Calculated results with some random noise added

crystal & space group & case & method & result \\
\hline
wurtzite BeO & - & Hf in interstitial configuration in charge state +2 & approximate r2SCAN & hopping barrier for long-range diffusion (within the (0 0 1) plane) 2.12 eV \\
SnO2 & P42/mnm & N_i [+3], rutile & approximate r2SCAN & kinetic barrier to long-range diffusion (along [0 0 1]) 0.59 eV \\